Surrogate-model predictions

Task: estimate the ML-predicted hybrid DFT (HSE06) result for a pair made of beryllium at the hafnium position and an oxygen monovacancy in polar orthorhombic hafnium(IV) oxide (space group Pca21, No. 29) (remark: shallow levels aren't counted).
Answer: charge-state transition level (1−/0) referenced to the VBM 4.65 eV